Calculated results with some random noise added

crystal, space group, system, theory, remark, result
zinc-blende ZnS, -, nearest-neighbor Va_S–Cl_S pair, approximate HSE, the host may rearrange around Cl_S–v_S(0); the host may rearrange around Cl_S–v_S(-1), (0/-1) thermodynamic transition level below the conduction band edge 1.19 eV
zinc-blende InP, F-43m, nearest-neighbor Va_P–N_P pair, approximate HSE, -, "association energy (E_F = E_v + E_g/2, isolated defects minus complex) 0.22 eV"
sapphire (Al2O3), -, nearest-neighbor Si_Al–Ge_Al pair, approximate HSE, -, (+2/0) thermodynamic transition level above the valence band edge 4.9 eV
zincite (ZnO), -, nearest-neighbor Zn_i–Na_Zn pair, approximate HSE, Na_Zn–Zn_i(+1) has rearranged away from the named sites; a level of Na_Zn may be missing, "association energy ((Na_Zn-Zn_i)^• from Na_Zn′ + Zn_i^••, isolated defects minus complex) 2.36 eV"
zinc-blende GaP, -, nearest-neighbor Va_P–Zn_Ga pair, approximate HSE, v_P can rearrange into a lower defect, "association energy (neutral pair from neutral constituents, isolated defects minus complex) 2.2 eV"
ZrO2, P21/c, "Fe migration by the interstitial mechanism, monoclinic, charge +3, unpaired electrons: 3", approximate r²SCAN, "If the spin changes on the way, to 5 unpaired electrons, the barrier in r2SCAN could be as low as 2.87 eV; If the spin changes on the way, to 5 unpaired electrons, the barrier in HSE06 could be as low as 2.59 eV", migration energy barrier along the [1 0 1] direction 3.02 eV
2H-MoS2, -, nearest-neighbor O_S–C_S pair, approximate HSE, C_S–O_S(0) has its parts in two layers, "association energy (neutral pair from neutral constituents, isolated defects minus complex) 0.08 eV"
InGaZnO4, P2/m, "nearest-neighbor Va_Zn–Va_O pair, modeled as an ordered alloy", approximate HSE, -, donor ionization energy (+1/0) 2.55 eV
o-HfO2, Pca2_1, nearest-neighbor Ta_Hf–C_O pair, approximate HSE, -, "association energy (neutral pair from neutral constituents, isolated defects minus complex) 2.69 eV"
wurtzite BeO, -, nearest-neighbor Va_Be–Li_Be pair, approximate HSE, Li_Be–v_Be can rearrange into a lower defect, "association energy ((Li_Be-Va_Be)′′′ from Li_Be′ + Va_Be′′, isolated defects minus complex) -1.43 eV"
β-Ga2O3, C2/m, nearest-neighbor H_i–Li_Ga pair, approximate HSE, -, donor ionization energy (+1/0) 3.6 eV
B1 MgO, -, nearest-neighbor Va_O–Ga_Mg pair, approximate HSE, -, (+1/0) thermodynamic transition level above the valence band edge 5.61 eV
HfZrO4, Pc, "Al on Hf's site next to La on Hf's site, an ordered alloy", approximate HSE, the host may rearrange around Al_Hf–La_Hf(0), "association energy ((Al_Hf-La_Hf)^× from Al_Hf^× + La_Hf^×, isolated defects minus complex) 1.84 eV"
TiO2, I41/amd, "Y migration by the vacancy mechanism, anatase, on Ti's site, paired with a vacancy of Ti, charge -5", approximate r²SCAN, "The guest and the vacancy have formal charges of one sign, so they may repel, and be kept together only by the definition", migration energy barrier along the [0 1 0] direction 2.39 eV
zinc-blende Si0.5Ge0.5, F-43m, "nearest-neighbor Ga_Si–B_Si pair, modeled as an ordered alloy", approximate HSE, B_Si–Ga_Si(-2) can rearrange into a lower defect; B_Si(-1) can rearrange into a lower defect, "association energy (p-type limit, E_F = E_v, isolated defects minus complex) -0.35 eV"
4H-SiC, -, nearest-neighbor Al_Si–Al_Si pair, approximate HSE, -, "association energy ((Al_Si-Al_Si)′′ from Al_Si′ + Al_Si′, isolated defects minus complex) -0.7 eV"